a-Ge21.9Ti6Zr4Ta1.3O66.9 by ML-r2SCAN meta-GGA (remark: a learned potential made the glass) -> static dielectric constant 9
ScCuSn intermetallic (P63mc, #186), (Cu_Sc + Sc_Cu) defect complex, charge: 0 by ML-r2SCAN meta-GGA -> energy to exchange two nearby atoms 2.8 eV
zirconium cobalt germanide ZrCoGe (Pnma, #62) by ML-DFT (PBEsol) -> phonon-limited resistivity at 300 K 85 μΩ cm
yttrium thiophosphate (P-1, #2) by ML-r²SCAN+rVV10 -> hole mass 1.9 m_e
a-SiO2/a-HfO2 interface with Pa–Mo oxide interlayer (cation ratio 75:25) by ML-r2SCAN meta-GGA (remark: a learned potential made the glass; this method failed a lab check; the HfO2 is largely crystalline) -> threshold shift -0.26 V
CaZrO3 (Pnma), interstitial Zr, in the growth that favours it most by ML-r²SCAN with HSE06 band edges (remark: further charges may be stable) -> formation energy with Fermi level in mid gap -0.7 eV
bismuth orthophosphate (Cmcm, #63) by ML-r2SCAN meta-GGA -> energy of formation -2.0 eV/atom
strontium nickel phosphide SrNi2P2 (I4/mmm, #139) by ML-HSE06 hybrid DFT -> predicted band gap 0.0 eV
c-BN(001)/MgIr2 interface by ML-r²SCAN with HSE06 band edges (remark: this method failed a lab check) -> electron barrier 3.7 eV
Y6Rh13Ga4 intermetallic (Im-3m, #229), (211) surface by ML-r2SCAN meta-GGA -> work function 3.8 eV
Pd2AgAl intermetallic (P4/mmm, #123) by ML-r2SCAN meta-GGA -> phonon-limited resistivity at 300 K 5 μΩ cm
CaRu2 (Fd-3m), neutral Ru vacancy, Ru-rich by ML-r2SCAN meta-GGA -> defect formation energy 1.0 eV
a-GaGeSiSe (atomic ratio Ga:Ge:Si:Se = 36:10:3:51) by an ML model of a learned potential -> density 4.5 g/cm³
manganese gold antimonide MnAu5Sb (P4/mmm, #123) by ML-r2SCAN meta-GGA -> mean linear thermal expansion at 300 K 18 ppm/K
zirconium germanide Zr3Ge (P42/n, #86), (101) surface by ML-r²SCAN+rVV10 -> surface energy 2.0 J/m2
amorphous P92Al4Zr4 oxynitride with 25% N by ML-r²SCAN with HSE06's shift (remark: a learned potential made the glass; this method failed a lab check) -> predicted Tauc gap 5.1 eV